Values estimated by a neural network for known or invented materials.

ML-r²SCAN+rVV10 run on amorphous Si39H36C25 (2.169 g/cm3) (remark: a learned potential made the glass) finished: energy of formation from the elements = 0.1 eV atom⁻¹
ML-r²SCAN run on amorphous Co70Nb30 (remark: a learned potential made the glass) finished: energy of formation from the elements = 0.1 eV atom⁻¹
ML-r²SCAN+rVV10 run on glassy AlBON (23.4 at.% Al, 21.6 at.% B, 30.3 at.% O and 24.8 at.% N) (remark: a learned potential made the glass) finished: energy of formation from the elements = -2.0 eV atom⁻¹
ML-r²SCAN+rVV10 run on amorphous (SiO2)0.85(TeO2)0.15 (remark: a learned potential made the glass) finished: energy of formation from the elements = -2.7 eV atom⁻¹
ML-r²SCAN+rVV10 run on amorphous Si66La21B13 oxide (remark: a learned potential made the glass) finished: energy of formation from the elements = -3.1 eV atom⁻¹
ML-r²SCAN+rVV10 run on amorphous In13Sb36S51 (at.%) (remark: a learned potential made the glass) finished: energy of formation from the elements = -0.3 eV atom⁻¹
ML-r²SCAN+rVV10 run on amorphous C64Mo19B17 at 3.125 g/cm³ (remark: a learned potential made the glass) finished: energy of formation from the elements = 0.5 eV atom⁻¹
ML-r²SCAN+rVV10 run on amorphous Ge31As37Se32 (at.%) (remark: a learned potential made the glass) finished: energy of formation from the elements = 0.0 eV atom⁻¹
ML-r²SCAN+rVV10 run on amorphous (HfO2)0.675(Ta2O5)0.175(Al2O3)0.075(ZrO2)0.075 (remark: a learned potential made the glass) finished: energy of formation from the elements = -3.5 eV atom⁻¹
ML-r²SCAN+rVV10 run on amorphous Zn55Ti36Ge9 oxide (remark: a learned potential made the glass) finished: energy of formation from the elements = -2.4 eV atom⁻¹
ML-r²SCAN+rVV10 run on amorphous B62Al19Zn19 oxide (remark: a learned potential made the glass) finished: energy of formation from the elements = -2.5 eV atom⁻¹
ML-r²SCAN+rVV10 run on amorphous B37N32H20Si11 (1.845 g/cm3) (remark: a learned potential made the glass) finished: energy of formation from the elements = -0.6 eV atom⁻¹